Neural-network predictions for materials that may not exist (not simulated directly)

We ran ML-r2SCAN+rVV10 on MoNbOF9 (space group P21) and found that its first moment of the normalized phonon density of states is 323 cm-1.